crystal & space group & system & theory & remark & result \\
\hline
amorphous Ga27Sb73 & - & - & ML-r2SCAN with HSE06's shift & a learned potential made the glass; this method failed a lab check & predicted Tauc bandgap E$_{g}$ 0.41 eV \\
HfGeTe$_{4}$(010) on Bi$_{2}$GeO$_{5}$(110), fit 3 & - & - & ML-r2SCAN+rVV10 with HSE06 band edges & - & ΔE$_{v}$ (HfGeTe$_{4}$ relative to Bi$_{2}$GeO$_{5}$) 1.79 eV \\
LiPbSmO4 & P4122 & (110) surface & ML-DFT-r2SCAN & 4f levels left out & IP 5.69 eV \\
interface of In$_{0.1875}$Al$_{0.8125}$As with In$_{0.125}$Al$_{0.5625}$Ga$_{0.3125}$As$_{0.375}$Sb$_{0.625}$, strained to InP (001) & - & - & ML-HSE06 + spin-orbit coupling & this method failed a lab check & ΔE$_{c}$ (In$_{0.125}$Al$_{0.5625}$Ga$_{0.3125}$As$_{0.375}$Sb$_{0.625}$ relative to In$_{0.1875}$Al$_{0.8125}$As) 0.28 eV \\
a-Al$_{0.5}$B$_{0.5}$O$_{0.33}$N$_{0.78}$/InGaAs$_{2}$ & - & - & ML-r2SCAN with hybrid band edges & a learned potential made the glass; this method failed a lab check & ΔE$_{c}$ (Al$_{0.5}$B$_{0.5}$O$_{0.33}$N$_{0.78}$ relative to InGaAs$_{2}$) 3.06 eV \\
film of TiN(001) on YOF(0001) & - & - & ML-r2SCAN+rVV10 & this method failed a lab check & W$_{sep}$ 0.47 J/m^2 \\
Zr3MgGa2 & P-3m1 & (01-12) surface & ML-DFT-r2SCAN & - & E$_{surf}$ 1.53 J/m^2 \\
CsLi$_{5}$CdS$_{2}$O$_{2}$ & C2/m, no. 12 & - & ML-DFT-r2SCAN & - & effective hole mass 1.79 m_0 \\
TlSe & I4/m & - & ML-DFT-r2SCAN & - & predicted energy gap 0.57 eV \\
GaAs0.5Sb0.5/AlAs0.8125Sb0.1875 on GaAs(001) & - & - & ML-HSE06 + spin-orbit coupling & this method failed a lab check & ΔE$_{v}$ (GaAs$_{0.5}$Sb$_{0.5}$ relative to AlAs$_{0.8125}$Sb$_{0.1875}$) 0.85 eV \\
Mg$_{2}$NF(001) on Li$_{3}$TaO$_{4}$(001) & - & - & ML-r2SCAN+rVV10 with HSE06 band edges & - & ΔE$_{v}$ (Mg$_{2}$NF relative to Li$_{3}$TaO$_{4}$) 2.08 eV \\
Ca$_{3}$Si$_{2}$B$_{6}$O$_{16}$ & P$\bar{1}$, no. 2 & neutral O vacancy ($\mathrm{V_{O}}$), oxygen-rich environment & ML-DFT-r2SCAN & - & formation enthalpy 5.99 eV \\
RbCaNi$_{2}$Ge$_{4}$O$_{12}$ & P$\bar{3}$m1, no. 164 & - & ML-DFT-r2SCAN & - & shear modulus G 33.2 GPa \\
Rb2VO(P2O7) & P212121 & - & ML-G0W0 with spin-orbit coupling & - & predicted energy gap 5.57 eV \\
a-Si$_{0.8}$B$_{0.2}$O$_{1.63}$N$_{0.18}$/4H-SiC & - & - & ML-r2SCAN with hybrid band edges & a learned potential made the glass; this method failed a lab check & ΔE$_{c}$ (Si$_{0.8}$B$_{0.2}$O$_{1.63}$N$_{0.18}$ relative to 4H-SiC) 3.15 eV \\
Ag6SbCl4F8 & P21 & - & ML-DFT-r2SCAN & - & E$_{form}$ -1.36 eV per atom \\